These calculated values have been blurred a little, so none is exact

| crystal | space group | case | theory | remark | result |
|---|---|---|---|---|---|
| wurtzite gallium nitride | No. 186 | Li-Zn pair (Li_i–Zn_Ga) | approximate DFT-HSE06 | - | E_bind (positive = bound) for Fermi level at the valence band maximum 0.38 eV |
| β-gallium(III) oxide | No. 12 | Ti-Li pair (TiGa–LiGa) | approximate DFT-HSE06 | - | E_bind (positive = bound) for Fermi level at the host's own trapped hole's level 0.09 eV |
| baddeleyite-type hafnia | - | Lu-Ca pair (LuHf–CaHf) | approximate DFT-HSE06 | the host may rearrange around Ca_Hf–Lu_Hf(+2); the host may rearrange around Ca_Hf(0) | E_bind (positive = bound) for Fermi level at the host's own trapped hole's level 1.28 eV |
| low quartz (silica) | - | Na-N pair (Na_i–N_O) | approximate DFT-HSE06 | - | E_bind (positive = bound) for N_O′ + Na_i^• -> (N_O–Na_i)^× 1.28 eV |